These calculated values have been blurred a little, so none is exact.

For R-3m Cs2O(0001) on R3c BaB2O4(11-20), the work of separation expected from approximate r²SCAN+rVV10 is 0.82 J/m².
Approximate r2SCAN | a nitrogen dopant on an oxygen site paired with a zirconium dopant on an aluminum site in α-Al2O3 (#167) | lowest energy found relative to the nearest pair (charge 0, 4.33 Å apart) | about 0.50 eV
In approximate r²SCAN+rVV10 with HSE06 band edges, the conduction offset (film less substrate) associated with cubic CdSe (100) on Si (100) is about -1.07 eV.
Going by approximate HSE06, the binding energy (positive if they attract) (Be_Ga(0) + v_Ga(+1) → Be_Ga–v_Ga(+1)) for a beryllium dopant on a gallium site paired with a gallium monovacancy in monoclinic Ga2O3 (remark: Be_Ga–v_Ga(+1) can rearrange into a lower defect; a lower state of Be_Ga–v_Ga(+1) may be missing; Be_Ga–v_Ga can rearrange into a lower defect; v_Ga(+1) can rearrange into a lower defect; the host may rearrange around v_Ga(+1); v_Ga can rearrange into a lower defect) should be 0.4 eV.
With exchange and correlation described by approximate r2SCAN, the upper bound on the migration barrier (in all three dimensions) for W(i) diffusion in monoclinic O2Zr (#14, net charge +6) (remark: r2SCAN's barrier changed by -0.81 eV from the smaller supercell to the larger, so it may not be converged in the cell's size; The r2SCAN search in 96 sites also met a path whose top is at only about 2.0 eV) is about 2.75 eV.
The approximate r²SCAN+rVV10 with HSE06 band edges number for the valence offset (film less substrate) of MnF2 (100) on K2MgH4 (001) is about -1.35 eV.
For a beryllium dopant on a gallium site paired with a lithium dopant on a gallium site in wurtzite GaN (#186), the approximate HSE06 transition level above valence band (-2/-3) is 1.92 eV.
The approximate HSE06 + SOC number for the electron barrier from the first layer into the second of In0.375Al0.625P/In0.0625Ga0.9375As on GaAs(110) is 0.1 eV.
What does approximate r²SCAN+rVV10 with HSE06 band edges give for the electron barrier of a TiTc (100)/SiO2 (001) [I-42d] Schottky contact (remark: this method failed a lab check: a barrier's change between two metals on one substrate)? about 2.3 eV.
